Estimates for ideal, clean interfaces

When orthorhombic ZrGe2(021) with a fcc Ag(100) overlayer is calculated with estimated r2SCAN+rVV10, the work per unit area to separate the interface into two free surfaces is 1.75 J m⁻².

When Fd-3m ZrMo2(100) on Pnma BaI2(100) is calculated with estimated r2SCAN+rVV10 (remark: this method failed a lab check: work of separation), the work per unit area to separate the interface into two free surfaces is 1.02 J m⁻².

When scheelite-type SrZnF4(101) with a hexagonal CrSb(10-10) overlayer is calculated with estimated r2SCAN+rVV10 (remark: this method failed a lab check: work of separation), the work per unit area to separate the interface into two free surfaces is 0.85 J m⁻².

We ran estimated r2SCAN+rVV10 on Pm-3m VRh3(110) on P-62m TaN(10-11) and found that its work per unit area to separate the interface into two free surfaces is 3.95 J m⁻².

We ran estimated r2SCAN+rVV10 on C40 NbGe2(10-10) with a hexagonal C(0001) overlayer and found that its work per unit area to separate the interface into two free surfaces is 0.73 J m⁻².

When Fm-3m NaBr(100) on Pmn21 Cu2MgSiSe4(010) is calculated with estimated r2SCAN+rVV10, the work per unit area to separate the interface into two free surfaces is 0.24 J m⁻².

When Fd-3m MgCu2(111) on R-3m RbNdSe2(10-14) is calculated with estimated r2SCAN+rVV10 (remark: this method failed a lab check: work of separation), the work per unit area to separate the interface into two free surfaces is 1.02 J m⁻².

When Ir(001) on CeO2(110) (fluorite structure) is calculated with estimated r2SCAN+rVV10 (remark: this method failed a lab check: a work of adhesion's change between two substrates), the reversible work per unit area to separate the interface into two free surfaces is 2.07 J m⁻².

We ran estimated r2SCAN+rVV10 on cubic GaAs(110) with a rhombohedral RbErS2(10-14) overlayer and found that its work per unit area to separate the interface into two free surfaces is 0.52 J m⁻².

We ran estimated r2SCAN+rVV10 on P-6m2 WC(10-10) on R-3m B6P(10-11) (remark: this method failed a lab check: work of separation) and found that its work per unit area to separate the interface into two free surfaces is 3.81 J m⁻².

When CdSb-type ZnAs(100) with a cubic C(110) overlayer is calculated with estimated r2SCAN+rVV10, the work per unit area to separate the interface into two free surfaces is 2.12 J m⁻².

We ran estimated r2SCAN+rVV10 on rhombohedral Bi2Te3(0001) with a hexagonal Ru7B3(0001) overlayer (remark: this method failed a lab check: work of separation) and found that its work per unit area to separate the interface into two free surfaces is 2.58 J m⁻².

When hexagonal Co(10-10) with a tetragonal Ta4N5(100) overlayer is calculated with estimated r2SCAN+rVV10, the work per unit area to separate the interface into two free surfaces is 2.78 J m⁻².

When hexagonal TaSi2(10-10) with a hexagonal WC(10-10) overlayer is calculated with estimated r2SCAN+rVV10, the work per unit area to separate the interface into two free surfaces is 3.79 J m⁻².

We ran estimated r2SCAN+rVV10 on rhombohedral NaYS2(10-14) with a rhombohedral Pd20Te7(01-12) overlayer (remark: this method failed a lab check: work of separation) and found that its work per unit area to separate the interface into two free surfaces is 1.04 J m⁻².

We ran estimated r2SCAN+rVV10 on rhombohedral Ni3S2(10-11) with a tetragonal Zr2Ni(211) overlayer and found that its work per unit area to separate the interface into two free surfaces is 3.62 J m⁻².